Rough figures, taken from calculations and perturbed at random

We ran approximate HSE06 on a complex of N on the O sublattice and a single Lu atom replacing Hf at nearest-neighbour separation in monoclinic HfO2 and found that its binding energy with the Fermi level at the conduction band's bottom is -0.44 eV.